Output of a DFT surrogate for known or invented materials (not first-principles results).

Bi2Ca2Ni8O19Re2 in C2/c; ML-r2SCAN; predicted electronic band gap: 0.10 eV
C20H24MnCl2N8 in P-1; ML-r²SCAN+rVV10; enthalpy of formation: -0.12 eV atom⁻¹
amorphous Mg37N24Al39; ML-r2SCAN (remark: a learned potential made the glass); gravimetric density: 2.36 g/cc
amorphous 51.3Al2O3-16.8Nb2O5-31.9MgO (mol%); ML-r²SCAN+rVV10 (remark: a learned potential made the glass); ΔE_form: -3.09 eV atom⁻¹
Al2CoCr4F6Si in P-6m2; ML-r2SCAN; shear elastic modulus: 34.2 GPa
lanthanum scandium iodide (LaScI3) in C2/m; ML-r2SCAN; r2SCAN high-frequency relative permittivity: 8.4
GaAsO4 in P3121, at 300 K; ML-r2SCAN; lattice thermal conductivity without isotope scattering: 4.0 W m-1 K-1
tantalum vanadium iron oxide (Ta2V3FeO14) in P-1; ML-r²SCAN+U; K0: 62 GPa
Si (100) with a TiB overlayer, with Er segregation; ML-r²SCAN with HSE06 band edges (remark: this method failed a lab check; 4f levels left out); ΦBn: 0.27 eV
TiAl (101) on Sc-terminated ScB2 (0001) (aluminium diboride type); ML-r²SCAN+rVV10 (remark: this method failed a lab check); work of separation W_sep: 3.12 J m-2
interface of SrHfO3 with K0.5Ag0.5NbO3 (substrate: Sr0.5Ca0.5Zr0.5Ti0.5O3(001)); an ML model of a dielectric-dependent hybrid + SOC (remark: this method failed a lab check); conduction-band edge of K0.5Ag0.5NbO3 above that of SrHfO3: -2.88 eV
ordered CdSb0.25P0.75 in Pc; ML-r2SCAN; αV/3 at 300 K: 11.5 ppm/°C
ThTcTe6SO16(SO4)3 in P1; ML-HSE06; predicted electronic band gap: 2.74 eV
intermetallic SnV2Al20 in Fd-3m, neutral vanadium vacancy, at the V-rich extreme; ML-r2SCAN; energy of formation: 2.28 eV
gallium phosphide in F-43m, interstitial gallium (Ga_i) diffusion, ion charge: 3, path: the easiest; ML-r²SCAN on a learned potential's paths; migration barrier: 0.92 eV
lanthanum scandium phosphide (La3ScP5) in P6_3/mcm, (10-12) face; ML-r2SCAN; surface energy: 0.84 J m-2
ordered Ga0.2Al0.8N in Imm2, antisite gallium on the aluminum sublattice; ML-HSE06 (remark: further charges may be stable); donor level (1+/0) above Ev: 0.18 eV
potassium lanthanum zirconium oxide (KLaZrO4) in C2/m, temp. 300 K; ML-r2SCAN; lattice thermal conductivity without isotope scattering: 2.82 W m-1 K-1
Cu (001) on Al-terminated Nb2AlC (0001) (211 MAX type); ML-r²SCAN+rVV10 (remark: this method failed a lab check); work of separation W_sep: 3.68 J m-2
amorphous 76.5TiO2-23.5La2O3 (mol%); ML-r²SCAN+rVV10 (remark: a learned potential made the glass); elastic modulus: 101 GPa
intermetallic Zr3PdCu2 in P4/mmm; ML-r2SCAN; plasma frequency: 4.06 eV
KLiNaS4Ta in C2; ML-HSE06; predicted electronic band gap: 3.46 eV
intermetallic Mn5Al3Ni7 in Fm-3m; ML-r2SCAN; enthalpy of formation: -0.40 eV atom⁻¹
amorphous Zr0.62Hf0.38O1.714N0.19; ML-r²SCAN+rVV10 (remark: a learned potential made the glass); elastic modulus: 147 GPa